# Predictions of a model fitted to DFT for known or invented materials (not first-principles results)

Sr3CuAg2 (space group Cmcm) by ML-r2SCAN => mean linear CTE at 300 K 19.3 ×10⁻⁶ K⁻¹
C$_2$CrMn (space group P4/mmm, No. 123) by ML-r2SCAN, quasi-harmonic to first order => mean linear thermal expansion coefficient at 300 K from r2SCAN 7.8 ×10⁻⁶ K⁻¹